Within ML-r2SCAN+rVV10 with HSE06 band edges, Cu3Au(111) on an InTaO4(010) substrate is found to have an electron barrier of 2.10 eV.

amorphous Zr93Ti7 oxide was studied in ML-r2SCAN+rVV10 (remark: a learned potential made the glass), where its Young's modulus equals 140 GPa.

Within an ML model of a learned potential, amorphous As47Si8Sb11Se34 is found to have a density of 4.38 g/cm³.

Within ML-r2SCAN, Mn3Ir4Ga (Pmmm, No. 47) is found to have a predicted band gap of 0.00 eV.

MgPt5Au2 (I4/mmm, No. 139) was studied in ML-r2SCAN, where its bulk modulus equals 204 GPa.

A neutral Se vacancy defect in LaCaAsSe (P3m1, No. 156) (Se-rich growth conditions) was studied in ML-r2SCAN+rVV10, where its formation energy equals 4.86 eV.

the HfSi2/4H-SiC(0001) interface was studied in ML-r2SCAN with HSE06 band edges (remark: this method failed a lab check), where its electron barrier equals 1.24 eV.

A dilute Mn solute in Ca (Im-3m) was studied in ML-r2SCAN, where its heat of solution from its element equals 0.73 eV.

Within ML-r2SCAN, TiIn3Ag3SbSe8 (Cm, No. 8) is found to have a predicted band gap of 0.00 eV.

the Na2LiP (10-14) surface (P6_3/mmc, No. 194) (from the bulk band edges) was studied in ML-r2SCAN+rVV10, where its ionization energy equals 2.76 eV.

Within ML-r2SCAN, the Sc5Pd4Si6 (001) surface (Immm, No. 71) is found to have a work function of 3.50 eV.

Within ML-r2SCAN, a neutral Ca vacancy defect in ordered Ca3Mg0.875Cd0.125O4 (Fmmm, No. 69) (Ca-rich growth conditions) is found to have a formation energy of 7.84 eV.

amorphous W84Fe16 oxide was studied in ML-r2SCAN+rVV10 (remark: a learned potential made the glass), where its Young's modulus equals 40.0 GPa.

Within ML-r2SCAN with HSE06's shift, a-S40Se34As26 (remark: a learned potential made the glass; this method failed a lab check) is found to have a predicted Tauc gap of 1.81 eV.

Within ML-r2SCAN, PuSnO4 (P-3m1, No. 164) is found to have a hole mass of 4.4 m_e.

Within ML-r2SCAN+rVV10, cubic ZrO2(111) with a NaCl-type PaN(100) overlayer (remark: this method failed a lab check) is found to have a work of separation of 1.66 J/m².

The Se_H + H_Se antisite pair in H2Se4O9 (P-1, No. 2) (charge: 0) was studied in ML-r2SCAN, where its energy to exchange two nearby atoms equals 2.09 eV.

In0.25Al0.375Ga0.375As/In0.0625Al0.875Ga0.0625As on GaAs(001) was studied in ML-HSE06 + spin-orbit coupling (remark: this method failed a lab check), where its electron barrier from the first layer into the second equals 0.03 eV.

Ni2RuS4 (Imma, No. 74) was studied in ML-HSE06, where its predicted band gap equals 0.00 eV.

Within ML-r2SCAN, Ti56Nb21Ir18Co5 metallic glass (remark: a learned potential made the glass) is found to have a density of 8.49 g/cm³.

the Fr4PdSi2O7 (112) surface (P-1, No. 2) was studied in ML-r2SCAN, where its ionization energy equals 3.42 eV.

Within ML-r2SCAN+rVV10, Pt2GeSe2S2 (Ama2, No. 40) is found to have a predicted band gap of 0.63 eV.

a-SiO2/a-HfO2 (oxide layer: 75% Gd + 25% Ga) was studied in ML-r2SCAN (remark: a learned potential made the glass; this method failed a lab check; the HfO2 is largely crystalline), where its threshold shift equals -0.345 V.

PdPb2Au8 (C2/m, No. 12) was studied in ML-r2SCAN, where its predicted band gap equals 0.00 eV.